Machine-learning estimates, not calculations

surrogate r²SCAN+rVV10 predicts that a film of Pm-3m RbCaF3 (100) on Pm-3m SrTiO3 (100) has a work of separation W_sep of 1.06 J/m².